Crystal	Space group	System	Method	Remark	Result
La0.5Bi0.5AlO3/Ba0.5Pb0.5Hf0.25Ti0.75O3 on LaAlO3(001)	-	-	an ML model of a dielectric-dependent hybrid + SOC	this method failed a lab check	conduction band offset ΔE_c (positive if lower in La0.5Bi0.5AlO3) -1.11 eV
Li2HfO3	C2/m, No. 12	-	ML-r2SCAN	-	m_h* 2.46 m₀
tetragonal InGaSb2(100) [zincblende (110)] on hexagonal K3P(0001)	-	-	ML-r²SCAN+rVV10 with HSE06 band edges	-	valence band offset ΔE_v (positive if lower in K3P) 0.16 eV
stannite Ag2ZnSnS4(001) grown on hexagonal MgTe(11-20)	-	-	ML-r²SCAN+rVV10	this method failed a lab check	work of separation W_sep 0.47 J m⁻²
Au(100) contact to ML ZrSe3	-	-	ML-r²SCAN+rVV10 with HSE06 band edges	this method failed a lab check	n-type barrier height 0.33 eV
Zn3B7As2N7	P3, No. 143	temperature: 300	ML-r2SCAN	-	isotopically pure average lattice thermal conductivity at 300 K (r2SCAN, BTE) 40 W/(m K)
MgPd/AlGaN2(0001) metal-semiconductor junction	-	-	ML-r²SCAN with HSE06 band edges	this method failed a lab check	n-type barrier height 1.89 eV
BeMgGe2As4	I-42m, No. 121	As vacancy defect (Vac_As)	ML-HSE06	further charges may be stable	(+/0) level relative to the valence band maximum 0.31 eV
Y2TiSbO6	R3	-	ML-r²SCAN+U	-	electron band mass 5.4 m₀
InxGa1−xAs (x = 0.5625)/Al0.0625Ga0.9375As0.5P0.5 heterojunction, pseudomorphic on In0.25Al0.75Sb(001)	-	-	ML-HSE06 + SOC	this method failed a lab check	valence band offset ΔE_v (positive if lower in Al0.0625Ga0.9375As0.5P0.5) -0.08 eV
K2In2Ge4Sb3As7	P4/mmm	(102) surface	ML-r²SCAN+rVV10	-	surface energy γ 0.53 J m⁻²
CaTmCuGe3	Fmmm, No. 69	-	ML-r2SCAN	-	shear modulus 49 GPa
InAl2Sb3	Cc, No. 9	Ca at the In position (Ca_In)	ML-DD-RSH-CAM	further charges may be stable	(0/−) level relative to the valence band maximum 0.01 eV
CaPt12Cu20Ni3	R-3, No. 148	(3-1-21) facet	ML-RPBE	-	E_ad of O using RPBE 0.33 eV
Cu18Au4Cd16Zn11Te10	P-4m2, No. 115	-	ML-HSE06	-	estimated band gap 0.00 eV
Ca3SnP	Pm-3m, No. 221	-	ML-r2SCAN	-	electrical resistivity at 300 K 66 uOhm cm
TiAl2/BP(001) metal-semiconductor junction	-	-	ML-r2SCAN	-	interface energy 1.39 J m⁻²
Sn	Pm-3n	dilute Nb solute	ML-r2SCAN	-	heat of solution ΔH_sol from the pure element 2.08 eV
Lu3CuO6	P-1, No. 2	-	ML-r²SCAN+U	-	B_0 163 GPa
TeH26C32SBr2O2	Cc	-	ML-r²SCAN+rVV10	-	electron band mass 7.9 m₀
Mg3SiO2(KO3)2	C2/m, No. 12	-	ML-r²SCAN+U	-	m_h* 4.6 m₀
Lu3Mg3Ga2Zr	I4mm, No. 107	-	ML-r2SCAN	-	B_0 63 GPa
P63/mmc MoS2(0001) on I-42d CuAlSe2(101)	-	-	ML-r²SCAN+rVV10 with HSE06 band edges	-	valence band offset ΔE_v (positive if lower in CuAlSe2) -0.03 eV
Mg7Hg6ReTe14	R3	Mo on Re's site, in the growth that favours it most	ML-r²SCAN+rVV10 with HSE06 band edges	further charges may be stable	energy of defect formation with the Fermi level at the gap centre 0.97 eV